Estimates, from a fitted model

Columns: ML-estimated band gap [electronvolts]; ML-estimated Debye temperature [K]; ML-estimated enthalpy of formation [eV per atom]
BaPdWO6 = 1.96 300 -1.98
Rb2Cd3Sn2S8 = 2.56 180 -0.86
BaMg2N2 = 2.32 450 -0.85
Rb2TbAlSe4O12 = 4.94 290 -1.92
YCuP2Se6 = 1.83 190 -0.69
CuGeSrS4 = 2.49 280 -1.03
Ta0.9GaAs0.1O4 = 4.46 490 -2.66
ZnTe3PdO8 (P63mc) = 2.30 250 -1.19
Yb0.92Sr0.08V2BiO8 = 2.68 360 -2.56
BiBr0.05I0.95Cl8 = 2.40 130 -0.56
Al0.96Ga0.04N = 5.93 930 -1.61
Yb2Sc7Cu6O12 = 1.39 440 -2.70
CsTlCl4 = 3.45 110 -1.36
TbCo4Ni3O12 = 0.30 560 -1.56
Ca(NH2)2 = 4.48 450 -0.58
Zn0.9Mg0.1SiP2 = 2.15 460 -0.43